crystal & space group & method & Pugh ratio (K/G) \\
\hline
tetragonal SrCaNiBi$_2$Ir & P4/mmm, tetragonal & ML-r²SCAN & 2.38 \\
orthorhombic TbRhGe$_2$ & Immm, orthorhombic & ML-r²SCAN & 2.20 \\
tetragonal CuRh$_5$Al$_4$ & P4/mmm, tetragonal & ML-r²SCAN & 1.93 \\
monoclinic Ce$_3$In$_2$Si$_4$ & C2/m, monoclinic & ML-r²SCAN & 1.72 \\